Machine-learning estimates, not calculations

| Compound | Method | Remark | Result |
|---|---|---|---|
| tetragonal V₈N(100) grown on orthorhombic BiInO₃(100) | ML-estimated r2SCAN+rVV10 | this method failed a lab check: work of separation | ideal work of separation (W_sep) 4.1 J m⁻² |
| TiAl(101)/Si-terminated RuSi(111) (caesium chloride structure) | ML-estimated r2SCAN+rVV10 | this method has passed no lab check, and failed one on pairs that react | separation work 3.3 J m⁻² |
| Ba(110)/ZrSi₂(001) (C49 structure) | ML-estimated r2SCAN+rVV10 | this method has passed no lab check, and failed one on pairs that react | separation work 1.5 J m⁻² |
| Pm-3m LuPd(110) on Cmc21 ZrGeTe4(010) | ML-estimated r2SCAN+rVV10 | this method failed a lab check: work of separation | ideal work of separation (W_sep) 1.3 J m⁻² |
| fcc Pb(100) grown on orthorhombic GeS(001) | ML-estimated r2SCAN+rVV10 | this method failed a lab check: work of separation | ideal work of separation (W_sep) 0.4 J m⁻² |
| cubic FeCo(110) grown on rhombohedral NaHoS₂(0001) | ML-estimated r2SCAN+rVV10 | this method failed a lab check: work of separation | ideal work of separation (W_sep) 0.5 J m⁻² |
| rock-salt TbTe(100) grown on cubic FeSi(100) | ML-estimated r2SCAN+rVV10 | this method failed a lab check: work of separation | ideal work of separation (W_sep) 2.3 J m⁻² |
| cubic Fe(111) grown on B20 PdGa(111) | ML-estimated r2SCAN+rVV10 | - | ideal work of separation (W_sep) 3.9 J m⁻² |
| orthorhombic Pd₃S(110) grown on CsCl-type TmTl(111) | ML-estimated r2SCAN+rVV10 | - | ideal work of separation (W_sep) 3.7 J m⁻² |
| Ti(0001)/Si-terminated W₅Si₃(110) (W5Si3 structure) | ML-estimated r2SCAN+rVV10 | this method has passed no lab check, and failed one on pairs that react | separation work 4.7 J m⁻² |
| tetragonal Ba₂ZrO₄(001) grown on cubic ScF₃(100) | ML-estimated r2SCAN+rVV10 | - | ideal work of separation (W_sep) 0.4 J m⁻² |
| R-3m As(0001) on P42/m PdS(110) | ML-estimated r2SCAN+rVV10 | this method failed a lab check: work of separation | ideal work of separation (W_sep) 0.5 J m⁻² |
| Pm-3m MgAg(100) on Cmc21 Ca3Ti2O7(100) | ML-estimated r2SCAN+rVV10 | this method failed a lab check: work of separation | ideal work of separation (W_sep) 1.2 J m⁻² |
| α-Po(100) grown on CsCl-type YbPd(110) | ML-estimated r2SCAN+rVV10 | - | ideal work of separation (W_sep) 1.8 J m⁻² |
| P4/mmm MnPt(110) on P63/mmc Ta3AlC2(0001) | ML-estimated r2SCAN+rVV10 | - | ideal work of separation (W_sep) 4.6 J m⁻² |
| B2 ErMg(110) grown on trigonal Co₂AlSi₂(11-20) | ML-estimated r2SCAN+rVV10 | - | ideal work of separation (W_sep) 3.1 J m⁻² |
| P42/mbc SeO2(100) on R-3 MgPdF6(0001) | ML-estimated r2SCAN+rVV10 | - | ideal work of separation (W_sep) 0.2 J m⁻² |
| cubic TbHg(111) grown on cubic HfN(100) | ML-estimated r2SCAN+rVV10 | - | ideal work of separation (W_sep) 2.2 J m⁻² |
| Ga(010)/Si₃N₄(10−10) (α-silicon nitride structure) | ML-estimated r2SCAN+rVV10 | this method failed its lab check | separation work 2.1 J m⁻² |
| orthorhombic RuB₂(001) grown on orthorhombic Cu₂SnTe₃(010) | ML-estimated r2SCAN+rVV10 | - | ideal work of separation (W_sep) 1.9 J m⁻² |
| fcc Cu(100) grown on cubic MgPd(100) | ML-estimated r2SCAN+rVV10 | - | ideal work of separation (W_sep) 3.1 J m⁻² |
| cubic ScPd₃(111) grown on hexagonal NdGa₂(0001) | ML-estimated r2SCAN+rVV10 | - | ideal work of separation (W_sep) 3 J m⁻² |
| orthorhombic Sr₃GeO(100) grown on tetragonal AlInAs₂(100) [zincblende (110)] | ML-estimated r2SCAN+rVV10 | - | ideal work of separation (W_sep) 1.3 J m⁻² |
| cubic Fe(100) grown on tetragonal Pd₄S(100) | ML-estimated r2SCAN+rVV10 | - | ideal work of separation (W_sep) 3.3 J m⁻² |
| Be(0001)/KMgF₃(110) (cubic perovskite structure) | ML-estimated r2SCAN+rVV10 | this method failed a lab check: a work of adhesion's change between two substrates | separation work 0.6 J m⁻² |
| cubic CdTe(100) grown on cubic MgSe₂(100) | ML-estimated r2SCAN+rVV10 | - | ideal work of separation (W_sep) 0.5 J m⁻² |
| orthorhombic Cu₃Sn(100) grown on rhombohedral Pt₃Te₄(0001) | ML-estimated r2SCAN+rVV10 | - | ideal work of separation (W_sep) 0.8 J m⁻² |
| rhombohedral LiPb(10-11) grown on CsCl-type NdZn(110) | ML-estimated r2SCAN+rVV10 | - | ideal work of separation (W_sep) 1.6 J m⁻² |
| cubic V₃Si(111) grown on α-Ga(001) | ML-estimated r2SCAN+rVV10 | - | ideal work of separation (W_sep) 3.6 J m⁻² |
| rhombohedral Ni₃Se₂(01-12) grown on cubic MgPd(110) | ML-estimated r2SCAN+rVV10 | - | ideal work of separation (W_sep) 1.2 J m⁻² |
| rock-salt ThSe(100) grown on hexagonal Hf₅Al₃N(10-10) | ML-estimated r2SCAN+rVV10 | - | ideal work of separation (W_sep) 1.7 J m⁻² |
| L12 HfIr₃(111) grown on monoclinic CuAl(10-1) | ML-estimated r2SCAN+rVV10 | - | ideal work of separation (W_sep) 4.2 J m⁻² |